A fitted model's guesses for possibly hypothetical materials (not simulated directly).

ML-DFT (r2SCAN) predicts that Br-doped Pd at 800 K has a free energy of grain boundary segregation of -0.7 eV.